Machine-learning estimates, not calculations

[ML-predicted DFT (r2SCAN)] monoclinic ZrO₂ (P2₁/c), cobalt diffusing interstitially, q = +3: migration barrier = 3.45 eV
[ML-predicted DFT (r2SCAN)] zinc-blende GaAs (F4̄3m), silicon diffusing interstitially, q = -2: migration barrier = 0.87 eV
[surrogate hybrid DFT (HSE06)] ferroelectric orthorhombic HfO₂, fluorine–carbon defect pair (F(O)–Cᵢ): pair binding energy for Fermi level at the host's own trapped hole's level (> 0 is attractive) = -0.75 eV
[ML-estimated hybrid DFT (HSE06)] rock-salt MgO, niobium–yttrium defect pair (Nb(Mg)–Y(Mg)): pair binding energy for neutral pair from neutral constituents (> 0 is attractive) = 0.68 eV
[ML-predicted hybrid DFT (HSE06)] rutile TiO₂, arsenic–niobium defect pair (As(Ti)–Nb(Ti)): pair binding energy for E_F at midgap (> 0 is attractive) = 0.04 eV
[ML-estimated hybrid DFT (HSE06)] β-Si3N4 (P63/m), Ge on Si's site next to Zn on Si's site: pair binding energy for neutral pair from neutral constituents (> 0 is attractive) = 0.08 eV
[estimated hybrid DFT (HSE06)] theta-Al₂O₃, carbon–phosphorus defect pair (C(O)–P(O)) (remark: shallow levels aren't counted): (+/0) defect level above the top of the valence band = 3.37 eV
[ML-predicted hybrid DFT (HSE06)] hexagonal La2O3 (P-3m1), Zn on La's site next to interstitial K (remark: shallow levels aren't counted): (+/0) defect level above the top of the valence band = 0.76 eV
[ML-estimated hybrid DFT (HSE06)] cubic BAs, complex formed by a vacant arsenic site and an interstitial vanadium atom (remark: shallow levels aren't counted): (+/0) defect level above the top of the valence band = 0.36 eV
[ML-estimated DFT (r2SCAN)] GaN (P63mc), Ag migration by the interstitial mechanism, wurtzite, charge +1: migration barrier = 0.79 eV
[ML-predicted DFT (r2SCAN)] Si (Fd-3m), Cu migration by the interstitial mechanism, diamond-cubic, charge +2: migration barrier = 0.3 eV
[estimated hybrid DFT (HSE06)] rhombohedral LaAlO₃ (R3̄c), scandium–yttrium defect pair (Sc(Al)–Y(La)): pair binding energy for Sc(Al)⁰ + Y(La)⁰ ⇌ (Sc(Al)-Y(La))⁰ (> 0 is attractive) = 0.07 eV
[ML-hybrid DFT (HSE06)] rhombohedral YOF (R3̄m), titanium diffusing interstitially, q = +4: migration barrier = 2.16 eV
[ML-predicted hybrid DFT (HSE06)] α-quartz SiO₂, phosphorus–hydrogen defect pair (P(Si)–Hᵢ): pair binding energy for neutral pair from neutral constituents (> 0 is attractive) = 4.17 eV
[ML-estimated hybrid DFT (HSE06)] cubic Y2O3 (Ia-3), vacancy of Y next to interstitial K: pair binding energy for Va(Y)³⁻ + Kᵢ⁺ ⇌ (Va(Y)-Kᵢ)²⁻ (> 0 is attractive) = 2.32 eV
[surrogate DFT (r2SCAN)] wurtzite AlN (P6₃mc), nickel diffusing interstitially, q = +1: migration barrier = 1.02 eV
[estimated DFT (r2SCAN)] diamond-cubic C (Fd3̄m), iron diffusing interstitially, q = 0: migration barrier = 1.28 eV
[ML-DFT (r2SCAN)] β-Ga₂O₃ (C2/m), antimony–vacancy pair moving on the gallium sublattice, q = -1: migration barrier = 2.97 eV
[estimated hybrid DFT (HSE06)] cubic GaP, indium–vacancy defect pair (In(Ga)–Va(Ga)): pair binding energy for In(Ga)⁰ + Va(Ga)³⁻ ⇌ (In(Ga)-Va(Ga))³⁻ (> 0 is attractive) = 0.1 eV
[ML-hybrid DFT (HSE06)] ordered Hf₀.₅Zr₀.₅O₂ (Pc), lutetium–vacancy defect pair (Lu(Hf)–Va(Zr)), an ordered alloy (remark: shallow levels aren't counted): (0/-) defect level above the top of the valence band = 1.04 eV
[estimated hybrid DFT (HSE06)] InGaZnO₄ (P2/m), tin–tin defect pair (Sn(Ga)–Sn(Zn)), an ordered alloy: pair binding energy for neutral pair from neutral constituents (> 0 is attractive) = -0.27 eV
[ML-hybrid DFT (HSE06)] sinoite (Si₂N₂O), yttrium–cobalt defect pair (Y(Si)–Coᵢ) (remark: shallow levels aren't counted): (2+/+) defect level above the top of the valence band = 0.19 eV
[ML-predicted hybrid DFT (HSE06)] zinc-blende InP (F-43m), Ga on In's site next to P on In's site: pair binding energy for E_F at midgap (> 0 is attractive) = 0.01 eV
[ML-estimated hybrid DFT (HSE06)] Cu₂O (Pn3̄m), complex formed by a silicon-on-copper substitution and an interstitial vanadium atom: pair binding energy for neutral pair from neutral constituents (> 0 is attractive) = 1.02 eV